Estimated by a model fitted to DFT

Calculations on Sn occupying one Hf site next to the Sc-on-Hf substitution in HfO2 (space group Pca21) with estimated HSE06 yield a binding energy with the Fermi level at mid-gap of 0.05 eV.

Calculations on the 1NN complex of Sb at a site normally held by Ge with C substituting for Ge in diamond-cubic Ge (space group Fd-3m) with surrogate HSE06 yield a binding energy (Fermi level at the conduction band's bottom) of 0.13 eV.

Calculations on an O atom occupying a Si site next to a Ni_i interstitial in c-Si with surrogate HSE06 yield a pair binding energy (O_Si(-1) + Ni_i(0) → O_Si–Ni_i(-1)) of 0.99 eV.

With surrogate HSE06, we obtain for a nearest-neighbor pair of Zn on the Ga site and substitutional La on the Ga sublattice in β-Ga2O3 an energy gain upon La_Ga(0) + Zn_Ga(-1) → La_Ga–Zn_Ga(-1) of 0.11 eV.

With surrogate HSE06, we obtain for a complex of a Cl_O substitution and Hf replacing a La atom in hexagonal La2O3 a charge-neutral pair binding energy of 0.88 eV.

Calculations on a complex of F occupying one N site and one Sn atom in place of a host Si atom at nearest-neighbour separation in Si2N2O (space group Cmc21) with ML-estimated HSE06 yield a binding energy (positive if they attract) (F_N(+2) + Sn_Si(0) → F_N–Sn_Si(+2)) of 0.56 eV.

Calculations on a single Sn atom replacing Si and Li occupying one Si site on neighbouring sites in β-Si3N4 with surrogate HSE06 yield a binding energy (positive if they attract) (Li_Si(-3) + Sn_Si(0) → Li_Si–Sn_Si(-3)) of 0.1 eV.

With estimated HSE06, we obtain for arsenic at a molybdenum site next to zirconium at a molybdenum site in 2H-MoS2 (space group P63/mmc) a complex binding energy for total charge -1 of 0.95 eV.

Calculations on a nearest-neighbor pair of an I_N substitution and a Ca atom occupying a Ga site in hexagonal GaN with surrogate HSE06 yield a binding energy associated with Ca_Ga(0) + I_N(+2) → Ca_Ga–I_N(+2) of 0.89 eV.

Calculations on the As_Cu-Re_Cu pair in cuprite Cu2O with ML-estimated HSE06 yield a stabilization energy of the pair in As_Cu(+1) + Re_Cu(+1) → As_Cu–Re_Cu(+2) of 0.25 eV.

Calculations on copper in place of one boron atom paired with a V_B vacancy in BN (space group F-43m) with ML-estimated HSE06 yield a binding energy of the complex formed via Cu_B(-2) + v_B(-2) → Cu_B–v_B(-4) of -0.92 eV.

Calculations on a Ge_In substitution next to sulfur in place of one oxygen atom in cubic In2O3 with ML-HSE06 yield an energy released by the reaction Ge_In(+1) + S_O(0) → Ge_In–S_O(+1) of 0.36 eV.

Calculations on Hf in place of one Mg atom paired with an extra, interstitial C atom in rock-salt MgO with ML-estimated HSE06 yield a binding energy (positive if they attract) (Hf_Mg(+2) + C_i(0) → Hf_Mg–C_i(+2)) of 0.57 eV.

Calculations on a complex of Si substituting for Al and interstitial Li in zinc-blende AlAs with estimated HSE06 yield a binding energy, neutral complex from neutral partners of 0.09 eV.

With ML-estimated HSE06, we obtain for a nearest-neighbor pair of tellurium in place of one carbon atom and a silicon atom occupying a carbon site in C (space group Fd-3m) a binding energy of the neutral pair of -0.88 eV.

With ML-HSE06, we obtain for beryllium at a zirconium site paired with an extra, interstitial beryllium atom in HfZrO4 (space group Pc) (an ordered alloy) a binding energy (positive if they attract) (Be_Zr(-2) + Be_i(0) → Be_Zr–Be_i(-2)) of 0.94 eV.